Learned estimates of DFT results for possibly hypothetical materials (not first-principles results):

PbV4Se8 (C2/m, no. 12) by ML-LDA → ΔEf -0.71 eV/atom
Ti2SnPt (P6_3/mmc, no. 194) by ML-r2SCAN → ΔEf -0.68 eV/atom
InZrS6 (C2/m) by ML-r2SCAN+rVV10 → ΔEf -0.81 eV/atom
Sr2SiRuO6 (Fm-3m, no. 225) by ML-r2SCAN → ΔEf -2.54 eV/atom
YNi8Bi2Mo4N8 (I4mm, no. 107) by ML-r2SCAN+rVV10 → ΔEf -0.38 eV/atom
Y8Co3NiGe8 (P6_3mc, no. 186) by ML-PBEsol → ΔEf -0.80 eV/atom
MnCrGeF6 (Cc, no. 9) by ML-r2SCAN+U → ΔEf -2.56 eV/atom
Mg4Hg3In (Pmmm, no. 47) by ML-PBEsol → ΔEf -0.20 eV/atom
lithium orthoniobate (Li3NbO4) (I-42m, no. 121) by ML-r2SCAN+U → ΔEf -2.59 eV/atom
NaAgSbPF12 (Cc, no. 9) by ML-r2SCAN → ΔEf -2.54 eV/atom
Y3Hf2Zn3Fe12 (Pmn2_1, no. 31) by ML-r2SCAN → ΔEf -0.08 eV/atom
KLiYC3N (P2_1, no. 4) by ML-r2SCAN → ΔEf -0.43 eV/atom
Ba6Ag3Ga5 (Cm, no. 8) by ML-r2SCAN → ΔEf -0.37 eV/atom
thorium monotelluride (ThTe) (Fm-3m, no. 225) by ML-r2SCAN+rVV10 → ΔEf -1.23 eV/atom
Zr15MoO6N18 (R3, no. 146) by ML-r2SCAN → ΔEf -2.11 eV/atom
Rb2Mg3Te4 (C222, no. 21) by ML-r2SCAN+rVV10 → ΔEf -1.16 eV/atom
BaCa3N (P21/c) by ML-r2SCAN+rVV10 → ΔEf -0.49 eV/atom
Cs4MgPCl12 (P4/mmm) by ML-r2SCAN+U+rVV10 → ΔEf -1.66 eV/atom
NaLi2BP2O8 (P-1, no. 2) by ML-r2SCAN+U → ΔEf -2.60 eV/atom
TiSn2 (C2/m) by ML-r2SCAN → ΔEf -0.17 eV/atom
MgBeCd2Te4 (I-4, no. 82) by ML-r2SCAN+rVV10 → ΔEf -0.61 eV/atom
Y4Pd3 (I-43d, no. 220) by ML-r2SCAN → ΔEf -0.74 eV/atom
Ti3PdN (Cmcm, no. 63) by ML-PBEsol → ΔEf -1.11 eV/atom
CuIrMoSe6 (P-31c, no. 163) by ML-r2SCAN+rVV10 → ΔEf -0.29 eV/atom